Estimates, from a fitted model

Columns: ML-estimated compression modulus [GPa]; ML-estimated formation enthalpy per atom [eV/atom]
CrBeO4, 36.6 -2.07
Mn0.67Pt3.33, 240 -0.23
Te2Pb2O7, 79 -1.25
BeCu3B6O13, 180 -2.28
Al6P, 81 -0.14
Al0.7Ga0.3H9C3, 9.2 -0.12
tetragonal CuBiClO2 (I4/mmm), 60 -1.13
TiNbAuC, 198 -0.63